- YPdSbO6 (space group P-31c), (0001) surface: ML-r2SCAN predicted surface gap 1.61 eV
- BeZnN₈O₁₀ (space group Pna2₁, orthorhombic), (100) surface plane: ML-r2SCAN predicted surface gap 2.93 eV